Rough figures, taken from calculations and perturbed at random

Compound	Space group	Case	Theory	Remark	Result
baddeleyite-type HfO2	-	extra, interstitial nitrogen atom beside tin at a hafnium site	approximate HSE06	N_i(-3) can rearrange into a lower defect; the host may rearrange around N_i(-3); N_i can rearrange into a lower defect	energy lowering upon pairing, Sn_Hf(0) + N_i(-3) → Sn_Hf–N_i(-3) 0.42 eV
beta-Ga2O3	C2/m	tin atom occupying a gallium site next to an oxygen interstitial	approximate HSE06	-	fixed-charge binding energy for Sn_Ga(+1) + O_i(-2) → Sn_Ga–O_i(-1) 1.26 eV
4H-SiC	-	complex of a single Mg atom replacing Si and As substituting for Si at nearest-neighbour separation	approximate HSE06	-	energy released by the reaction As_Si(+1) + Mg_Si(0) → As_Si–Mg_Si(+1) 0.34 eV
wurtzite GaN	P63mc	substitutional magnesium on the gallium sublattice paired with a manganese atom occupying a gallium site	approximate HSE06	-	fixed-charge binding energy (q = +1) 1.04 eV
germanium	-	C_Ge substitution beside Al at a Ge site	approximate HSE06	-	energy lowering upon pairing, Al_Ge(-1) + C_Ge(0) → Al_Ge–C_Ge(-1) 0.75 eV
monoclinic ZrO2	-	F_O substitutional defect with the Hf_Zr substitutional defect as its nearest neighbour	approximate HSE06	-	E_B (neutral) -0.25 eV
diamond	-	N on the C site next to a Si_C substitution	approximate HSE06	-	reaction energy gain for N_C(0) + Si_C(0) → N_C–Si_C(0) 1.47 eV
β-Si3N4	-	V_Si-O_i complex	approximate HSE06	v_Si–O_i can rearrange into a lower defect; v_Si can rearrange into a lower defect	association energy for v_Si(-2) + O_i(-1) → v_Si–O_i(-3) 0.8 eV
bixbyite In2O3	Ia-3	Al in place of one In atom paired with Mg at an In site	approximate HSE06	the host may rearrange around Al_In–Mg_In(+2); the host may rearrange around Mg_In(+1)	defect-pair binding energy for Al_In(+1) + Mg_In(+1) → Al_In–Mg_In(+2) -0.21 eV
crystalline InGaZnO4, with Ga and Zn ordered in rows	-	vacancy on the Zn sublattice paired with substitutional Li on the Zn site at nearest-neighbour distance	approximate HSE06	the host may rearrange around Li_Zn–v_Zn(0); the host may rearrange around v_Zn(+1); a lower state of v_Zn(+1) may be missing	fixed-charge binding energy (q = 0) 1.15 eV
rock-salt MgO	-	scandium replacing a magnesium atom paired with a missing magnesium atom	approximate HSE06	-	binding energy, neutral complex from neutral partners 6.45 eV
w-AlN	-	Li substituting for Al next to substitutional Si on the Al sublattice	approximate HSE06	-	energy lowering upon pairing, Li_Al(-2) + Si_Al(+1) → Li_Al–Si_Al(-1) 0.98 eV
rutile SnO2	-	interstitial H atom and the Zn-on-Sn substitution side by side	approximate HSE06	-	binding energy for all-neutral constituents 3.43 eV
α-Al2O3	R-3c	Ti substituting for Al next to a single Mg atom replacing Al	approximate HSE06	-	binding energy of the +1 complex 0.05 eV
wurtzite ZnO	P63mc	first-neighbour pair formed by a vacant O site and the H_i defect	approximate HSE06	the atom fills the vacancy	complex binding energy with E_F at mid-gap 0.06 eV
rhombohedral LaAlO3	R-3c	N on O's site next to interstitial H	approximate HSE06	-	binding energy (positive if they attract) (N_O(-1) + H_i(+1) → N_O–H_i(0)) 1.39 eV
Hf0.5Zr0.5O2 in hafnia's polar orthorhombic form, with Hf and Zr in alternate (001) planes	-	substitutional N on the O site in the first coordination shell of La on the Zr sublattice	approximate HSE06	-	fixed-charge binding energy for La_Zr(-1) + N_O(+2) → La_Zr–N_O(+1) 0.97 eV
hexagonal La2O3	P-3m1	Al_La substitutional defect and substitutional Zr on the La site side by side	approximate HSE06	a level of Zr_La(0) may be missing	binding energy (positive if they attract) (between neutral defects) 0.45 eV
rutile GeO2	-	As at a site normally held by Ge directly beside the H interstitial	approximate HSE06	-	defect-pair binding energy for As_Ge(+1) + H_i(+1) → As_Ge–H_i(+2) -0.44 eV
2H-MoS2	P63/mmc	Nb_Mo-V_Mo pair	approximate HSE06	-	binding energy evaluated at mid-gap -0.6 eV
zinc-blende ZnTe	-	P on Te's site next to P on Te's site	approximate HSE06	-	binding energy with the Fermi level at the valence band's top 0.68 eV
silicon	-	complex of a Bi_Si substitution and bismuth at a silicon site	approximate HSE06	-	binding energy of the pair in charge state +2 -0.54 eV
anatase TiO2	I41/amd	Nb on the Ti sublattice as a nearest neighbour of Mg on the Ti sublattice	approximate HSE06	-	binding energy of the pair in charge state -1 0.52 eV
α-quartz SiO2	-	S on O's site next to interstitial Cu	approximate HSE06	S_O–Cu_i(+2) is lower with its parts further apart	fixed-charge binding energy (q = +2) 0.36 eV
zinc-blende GaAs	-	B-on-Ga substitution as a nearest neighbour of substitutional As on the Ga site	approximate HSE06	-	neutral complex dissociation energy 0.07 eV
cuprite Cu2O	-	nearest-neighbour configuration of the O monovacancy and the Cl-on-O substitution	approximate HSE06	-	binding energy (attraction positive) for Cl_O(0) + v_O(0) → Cl_O–v_O(0) 0.68 eV
bixbyite Sc2O3	-	Zr substituting for Sc next to a vacant O site	approximate HSE06	-	binding energy for E_F pinned at the conduction band's bottom 0.07 eV
zinc-blende GaP	-	Te_P-V_P complex	approximate HSE06	Te_P–v_P can rearrange into a lower defect; v_P can rearrange into a lower defect	complex binding energy with E_F at the valence band's top -0.12 eV